Machine-learning estimates, not calculations

Q: What does estimated HSE06 give for zinc on the silicon site next to a H_i interstitial in 4H-SiC?
A: The binding energy with pair and constituents neutral is 3.57 eV.

Task: estimate the surrogate HSE06 result for Cl on the N site beside As replacing a N atom in wurtzite GaN.
Answer: Fermi-level-dependent binding energy at the conduction band's bottom 0.15 eV

Q: What does ML-predicted HSE06 give for interstitial Li adjacent to one Sr atom in place of a host Hf atom in HfO2 (Pca21)?
A: The binding energy for Sr_Hf(+1) + Li_i(+1) → Sr_Hf–Li_i(+2) is 0.2 eV.

Task: estimate the ML-estimated HSE06 result for a nearest-neighbor pair of Hf in place of one Zr atom and As on the Zr site in monoclinic ZrO2 (P21/c).
Answer: pair binding energy at total charge +1 0.03 eV